Estimated by a model fitted to DFT

Within ML-predicted r2SCAN+rVV10, Ta2C(01-11)/CuAl2(101) is found to have a work of separation of 3.1 J/m^2.
Cmcm KCuO2(110) on C2/c ZnSiO3(100) was studied in ML-predicted r2SCAN+rVV10, where its work of separation equals 1.1 J/m^2.
Within ML-predicted r2SCAN+rVV10, Fm-3m Ag(110) on Fd-3m Lu2Sn2O7(110) (remark: this method failed a lab check: work of separation) is found to have a work of separation of 0.9 J/m^2.
Within ML-predicted r2SCAN+rVV10, ZrSi2(010)/Ti3SiC2(0001) is found to have a work of separation of 5.3 J/m^2.
Within ML-predicted r2SCAN+rVV10, the Al(001)–CaWO4(001) (scheelite type) interface (remark: this method failed a lab check: a work of adhesion's change between two substrates) is found to have a work of separation of 0.6 J/m^2.
the CoAl(110)–Ti-ended Ti5Si3(10−11) (Mn5Si3 type) interface was studied in ML-predicted r2SCAN+rVV10 (remark: this method has passed no lab check, and failed one on pairs that react), where its work of separation equals 3.5 J/m^2.
Within ML-predicted r2SCAN+rVV10, ZrGeO4(112)/BaS3(100) is found to have a work of separation of 0.7 J/m^2.
ErMg(110)/Pt(110) was studied in ML-predicted r2SCAN+rVV10, where its work of separation equals 5.1 J/m^2.